AgPdY₂Sb₄ [P-4m2] by ML-r2SCAN+rVV10 => fraction of daylight transmitted by a 10-nm-thick film 36 %